Predictions of a model fitted to DFT for materials that may not exist.

When Mg3GeO5 (space group Cmme, No. 67) is calculated with ML-DFT-r2SCAN, the predicted band gap is 3.7 eV.
We ran ML-DFT-r2SCAN on calcium pyroniobate (Ca2Nb2O7) (space group Pna2_1, No. 33) and found that its predicted band gap is 3.4 eV.
When La2CoPt4Ga3 (space group P-4m2, No. 115) is calculated with ML-DFT-r2SCAN, the predicted band gap is 0.0 eV.
When La2RuFeSi4 (space group Amm2, No. 38) is calculated with ML-DFT-r2SCAN, the predicted band gap is 0.0 eV.
When YCrMoO6 (space group P-31c, No. 163) is calculated with ML-r2SCAN+U, the predicted band gap is 1.7 eV.
When Mg3Ni7Si4 (space group P2_1, No. 4) is calculated with ML-DFT-r2SCAN, the predicted band gap is 0.0 eV.
When fluorite-type ytterbium dihydride is calculated with ML-DFT-r2SCAN, the predicted band gap is 0.0 eV.
When K2LaScSe2S2 (space group P2/m) is calculated with ML-r2SCAN+rVV10, the predicted band gap is 2.0 eV.